Values estimated by a neural network for materials that may not exist (not simulated directly):

When a (0 1 0)-oriented surface of LaYCo2 (space group Pmc2_1) is calculated with ML-r2SCAN, the vacuum work function is 2.64 eV. We ran ML-r2SCAN on a (2 0 1)-oriented surface of Mg2InAg (space group P4/mmm) and found that its vacuum work function is 3.86 eV.